In place of calculations or measurements, all entries below give a machine-learned model's estimate of what the named method would yield. Some random noise has been added.

Entry for TiSi-terminated pentatitanium trisilicide (101̄1) (Mn5Si3 structure) covered first with 13.1 Cl atoms per square nanometre and then with indium(101) (remark: this method has passed no lab check, and failed one on pairs that react): ML-estimated r2SCAN+rVV10 separation energy per unit area (after relaxation, impurity kept on the side that minimizes the energy) = about 0.8 J/m².
Within the ML-estimated HSE approximation, the binding energy of the complex for neutral defects (> 0 is attractive) for a pair made of the Cu interstitial and Ge-site Zn (Cu_i–Zn_Ge) in zinc-blende Si0.5Ge0.5 (ordered alloy) takes the value 1.7 eV.
The predicted binding energy (positive if they attract) (between neutral defects) for Sc$_{i}$-Se$_{C}$ in 4H-silicon carbide, using ML-estimated HSE, is 0.3 eV.
ML-estimated HSE binding energy (positive if they attract) (between neutral defects) for the (Ag_i–B_i) defect complex in diamond cubic Si: 1.48 eV.
The ML-estimated HSE binding energy (positive if they attract) (between neutral defects) for Cu on Ge's site next to interstitial vanadium in zinc-blende SiGe (F-43m, an ordered alloy) is 2.28 eV.
For the binding energy (positive if they attract) (between neutral defects) for the (Cr_Ge–Nb_i) defect complex in diamond-cubic germanium, the ML-estimated HSE value is about 2.6 eV.
The work of separation (relaxed separated slabs minus the joined interface, per unit area, with the impurity on its preferred side) for nickel(001) on lithium fluoride (110) (rock salt structure) with O at 5.2 atoms per nm² between them (remark: not checked against measurements), according to ML-estimated r²SCAN, is 0.2 J/m².
System: the zinc(0001)/niobium monoboride (111) (CrB structure) junction incorporating 6.1 atoms/nm² of B (remark: this method has passed no lab check, and failed one on pairs that react); functional: ML-estimated r2SCAN+rVV10; work of separation (relaxed separated slabs minus the joined interface, per unit area, with the impurity on its preferred side): 2.2 J/m².
Question: For Co on Si's site next to Ru on Si's site in zinc-blende SiGe (F-43m, an ordered alloy), what is the binding energy of the complex for neutral pair from neutral constituents (isolated defects minus complex) in ML-estimated HSE? Answer: 0.2 eV.
According to ML-estimated HSE, the binding energy (energy released when two neutral defects form a neutral pair) for the first-neighbour pair formed by an extra W atom on the monolayer and Te occupying one Se site in tungsten diselenide monolayer equals -0.8 eV.
The predicted complex binding energy for neutral pair from neutral constituents (positive if bound) for the Bi–Na complex (Bi_{Ti}–Na_{i}) in tetragonal STO, using ML-estimated HSE, is about 0.9 eV.
For lanthanum(001) on gallium nitride (112̄0) (wurtzite structure) with an amount of N equivalent to 1/3 ML between them (remark: not checked against measurements), ML-estimated r²SCAN gives the impurity-modified work of separation as 2.2 J/m².
Applied to a vacancy–Te defect pair (V_P–Te_P) in GaP, ML-estimated HSE gives the Eb for neutral defects (positive = bound) as 1.2 eV.
The entry for Co at an interstitial site at the buried interface of erbium monosilicide-covered silicon(110) (remark: an idealized interface) records the ML-estimated r²SCAN segregation energy (minimum dopant energy over interface sites minus its energy within the semiconductor) as -2.1 eV.
Checked the ML-estimated HSE binding energy (positive if they attract) (between neutral defects) for the Re_B–F_i center in hexagonal BN and got 2.0 eV.
The table lists the ML-estimated HSE neutral-interstitial binding energy for an extra Pt atom between lattice sites trapped by the vacancy-centred Sb2V cluster in diamond cubic Si (Fd-3m) as about 3.5 eV.
Within ML-estimated HSE, the pair binding energy (neutral defects, energy cost of separating the pair) for a complex of a fluorine interstitial and chlorine substituting for oxygen (F_{i}–Cl_{O}) in tetragonal tin monoxide comes to 1.1 eV.
With exchange and correlation described by ML-estimated HSE, the association energy (neutral defects, energy cost of separating the pair) for a pair made of O substituting for Ge and a S interstitial defect in zincblende Si0.5Ge0.5 (F-43m, #216, ordered alloy) is 3.3 eV.
